Task: estimate the ML-RPBE result for a (203)-oriented Pd3Sn4Cu2Li9Ba4 surface (space group C2/m, No. 12).
Answer: adsorption energy of atomic hydrogen at the GGA-RPBE level -0.33 eV

Q: What does ML-r2SCAN+rVV10 give for a film of cubic HfO2(111) on tetragonal TiAlN2(001) [rock salt (100)] (remark: this method failed a lab check)?
A: The W_sep is 2.01 J/m².

Q: What does ML-r2SCAN+rVV10 give for amorphous Sn53Sb23Ge24 oxide (remark: a learned potential made the glass)?
A: The mass density (ρ) is 5.86 g/cc.

Q: What does ML-r2SCAN, without spin-orbit coupling, over all directions give for Fe2MgCa3O12 (space group C2/c, No. 15)?
A: The effective mass of electrons is 5.0 m_0.